{"formula": "Cu4TiSe4", "sg": "I-42m, tetragonal", "case": "at a temperature of 300 K", "xc": "ML-r2SCAN", "phonon thermal conductivity of the isotopically pure crystal [W/(m·K)]": 3.07}
{"formula": "body-centered cubic Mo (110) on monoclinic La2Si2O7 (001)", "xc": "ML-r2SCAN+rVV10 with HSE06 band edges", "remark": "this method failed a lab check", "electron Schottky barrier [eV]": 2.78}
{"formula": "BaAl2GeSi", "sg": "P3m1, trigonal", "xc": "ML-r2SCAN", "ωp [eV]": 1.32}
{"formula": "K2InP2S7", "sg": "C2/m, monoclinic", "case": "In antisite on the P site", "xc": "ML-r2SCAN with HSE06 band edges", "remark": "further charges may be stable", "(1+/0) charge transition level above the VBM [eV]": 0.74}
{"formula": "La2CuTiO6", "sg": "C2, monoclinic", "xc": "ML-r2SCAN", "CBM effective mass [m0]": 2.9}
{"formula": "Al0.125In0.875As–Ga0.875Al0.125As heterointerface grown on InP(001)", "xc": "ML-HSE06 with spin–orbit coupling", "remark": "this method failed a lab check", "conduction band step from the first layer to the second layer [eV]": 0.30}
{"formula": "LiBaYBr6", "sg": "P-31c", "xc": "ML-r2SCAN+rVV10", "CBM effective mass [m0]": 3.9}
{"formula": "BaLa2ZnSe5", "sg": "Pnma, orthorhombic", "case": "La hopping between interstitial positions, ion charge: 1, path: the easiest", "xc": "ML-HSE06 on a learned potential's paths", "activation energy for migration [eV]": 1.18}
{"formula": "Y2RuI6(331) surface", "sg": "Fm-3m, cubic", "xc": "ML-r2SCAN+rVV10", "specific surface energy [J/m²]": 0.16}
{"formula": "Lu3Si5 on GaP(110)", "xc": "ML-r2SCAN", "interface energy [J/m²]": 0.02}
{"formula": "LaAu5Si2", "sg": "Immm, orthorhombic", "xc": "ML-r2SCAN", "enthalpy of formation [eV/atom]": -0.42}
{"formula": "a-HfO2-BaO-B2O3 (molar ratio 52.8:43.5:3.6)", "xc": "ML-r2SCAN with HSE06's shift", "remark": "a learned potential made the glass; this method failed a lab check", "estimated Eg (Tauc) [eV]": 5.30}
{"formula": "C19H14Br2O3", "sg": "P21, monoclinic", "xc": "ML-HSE06", "estimated bandgap [eV]": 3.65}
{"formula": "Ti20SnC6N11", "sg": "P63/mmc", "xc": "ML-r2SCAN", "intrinsic resistivity at 300 K [micro-ohm cm]": 54}
{"formula": "Mn2Y2S5", "sg": "C2/m, monoclinic", "xc": "ML-r2SCAN+rVV10", "bulk modulus K [GPa]": 70}
{"formula": "C13H17ClN4O", "sg": "P-1, triclinic", "xc": "ML-r2SCAN", "CBM effective mass [m0]": 7.0}
{"formula": "SrTi(BO3)2", "sg": "P-1, triclinic", "xc": "ML-r2SCAN+U", "CBM effective mass [m0]": 5.0}
{"formula": "SnF2", "sg": "P212121, orthorhombic", "xc": "ML-r2SCAN", "hole eff. mass [m0]": 1.80}
{"formula": "CsSc9Hf5S24", "sg": "P2/m", "xc": "ML-r2SCAN+rVV10", "hole eff. mass [m0]": 1.24}
{"formula": "TaPt3/GaAs (110) interface", "xc": "ML-r2SCAN with HSE06 band edges", "remark": "this method failed a lab check", "electron Schottky barrier [eV]": 0.58}
{"formula": "Ta2B/SiGe (110) interface", "xc": "ML-r2SCAN", "interface energy [J/m²]": 1.20}
{"formula": "AgNbO3–LaGaO3 heterointerface grown on SrTiO3(001)", "xc": "an ML model of a dielectric-dependent hybrid with spin–orbit coupling", "remark": "this method failed a lab check", "valence band step from the second layer to the first layer [eV]": 1.02}
{"formula": "Al0.3125Ga0.6875Sb/Si0.96875Sn0.03125 on GaAs(110)", "xc": "ML-HSE06 with spin–orbit coupling", "remark": "this method failed a lab check", "conduction band step from the first layer to the second layer [eV]": -0.04}
{"formula": "a-Se75Ge11S8As6", "xc": "ML-r2SCAN+rVV10", "remark": "a learned potential made the glass", "E-modulus [GPa]": 12.4}
{"formula": "Gd7Pt2Te2(010) surface", "sg": "Imm2, orthorhombic", "xc": "ML-r2SCAN+rVV10", "specific surface energy [J/m²]": 0.86}
{"formula": "a-S75Ge13Sb12", "xc": "ML-r2SCAN+D3", "remark": "a learned potential made the glass", "per-atom formation energy [eV/atom]": -0.13}
{"formula": "a-Te78Ga16As6", "xc": "ML-r2SCAN+D3", "remark": "a learned potential made the glass", "estimated energy gap excluding band tails [eV]": 0.92}
{"formula": "Ra6NiO3", "sg": "P4332, cubic", "xc": "ML-r2SCAN+rVV10", "bulk modulus K [GPa]": 20.3}
{"formula": "Sr2MgMoO6", "sg": "Fm-3m, cubic", "xc": "ML-r2SCAN", "r2SCAN electronic dielectric constant": 4.38}
{"formula": "Ba4Bi2O", "sg": "I4mm, tetragonal", "case": "La incorporated on the Ba sublattice", "xc": "ML-HSE06", "remark": "further charges may be stable", "(1+/0) charge transition level above the VBM [eV]": 1.08}
{"formula": "Y4MgZnGe6Pd8", "sg": "P-4m2, tetragonal", "xc": "ML-r2SCAN", "ωp [eV]": 4.49}
{"formula": "AlNbN2", "sg": "P63mc, hexagonal", "xc": "ML-HSE06", "electronic part of the relative permittivity (εel)": 10.6}